Estimated by a model fitted to DFT

We ran ML-predicted HSE06 on the Cl_O-Cu_Zr complex in monoclinic ZrO2 (remark: shallow levels aren't counted) and found that its (-1/-2) level measured from the valence band maximum is 2.8 eV.
When a vacancy of Ce next to interstitial Cu in ceria (CeO2) is calculated with surrogate HSE06 (remark: shallow levels aren't counted), the transition level above valence band (-1/-2) is 1.49 eV.